Na4HfTe4 [I-42m, No. 121] by ML-HSE06 -> high-frequency dielectric constant ε_∞ 4.3
Cs2CuNbSe4 [Fddd, No. 70] by ML-HSE06 -> high-frequency dielectric constant ε_∞ 4.4
BaPd2C4 [P21/m, No. 11] by ML-r²SCANh -> high-frequency dielectric constant ε_∞ 6.8
MnInTeO6 [P21212] by ML-HSE06 -> high-frequency dielectric constant ε_∞ 4.3
FeVMoSe7 [P-1, No. 2] by ML-HSE06, on the structure from r²SCAN+U -> high-frequency dielectric constant ε_∞ 12
ordered LiAl0.5Ga0.5GeO4 [P2, No. 3] by ML-r²SCAN -> high-frequency dielectric constant ε_∞ 3.2
Ba7MgHf6Ti2O24 [R32, No. 155] by ML-r²SCAN -> r2SCAN electronic dielectric constant 4.6
Ta4Cd4AsP3O8 [Cc, No. 9] by ML-r²SCANh -> high-frequency dielectric constant ε_∞ 8
BeZn2Se3 [Cc, No. 9] by ML-HSE06 -> high-frequency dielectric constant ε_∞ 5.9
Zn2SiGeAs2P13 [P-1, No. 2] by ML-r²SCAN -> high-frequency dielectric constant ε_∞ 10
CuMo2I2Br6 [P42nm] by ML-HSE06 -> high-frequency dielectric constant ε_∞ 5.0
ordered SrAl0.5Ga0.5SbO5 [P-6m2, No. 187] by ML-r²SCAN -> high-frequency dielectric constant ε_∞ 3.4